amorphous Co95Te5 / ML-DFT (r2SCAN) (remark: a learned potential made the glass) / formation energy: 0.11 eV/atom
amorphous La–Al–Si–O (15.6 at.% La, 13 at.% Al, 9.5 at.% Si and 61.9 at.% O) / ML-r2SCAN with HSE06's shift (remark: a learned potential made the glass; this method failed a lab check) / predicted Tauc gap: 6.11 eV